Rough figures, taken from calculations and perturbed at random

Q: What does approximate HSE06 give for Sr on Hf's site next to Ta on Hf's site in HfO2 [Pca21]?
A: The complex binding energy (positive if bound) for neutral pair from neutral constituents is 3.05 eV.